Learned estimates of DFT results for materials that may not exist (not first-principles results)

ML-DFT-r2SCAN run on Sr6Zn2Ge (Immm) finished: predicted electronic band gap = 0.0 eV